# Estimates from a network trained on simulations for known or invented materials (not first-principles results)

[ML-GW (G₀W₀@r2SCAN)] calcium perchlorate (P2₁/c): predicted Eg = 10.1 eV
[ML-r2SCAN+U] LaO₆SbSr₂ (P2₁2₁2₁), temperature: 300 K: lattice thermal conductivity without isotope scattering = 1.8 W/mK
[ML-r2SCAN meta-GGA] Bi in Cu at 400 K: grain boundary segregation free energy = -1.0 eV
[an ML model of the study of a defect (r2SCAN, against HSE06's band edges)] dysprosium orthoniobate (I4₁/a), Hᵢ defect (remark: further charges may be stable): formation energy of the defect with the Fermi level at mid-gap, under growth conditions that favour it = 1.0 eV
[ML-r2SCAN meta-GGA] MoMn₂Si₄ (molybdenum manganese silicide) (Immm), (112) slab: surface formation energy = 1.8 J/m²
[ML-r2SCAN with HSE06 band edges] Na2Mg3SnAs4 (Cm), O on Mg's site (remark: further charges may be stable): E(+1/0) - E_VBM = 0.3 eV
[ML-r2SCAN meta-GGA] intermetallic La₂Ag₄Ga₃Sn (P4̄m2): predicted Eg = 0.0 eV
[ML-r2SCAN+rVV10] Be2PdBr6 (Pmna): predicted Eg = 1.6 eV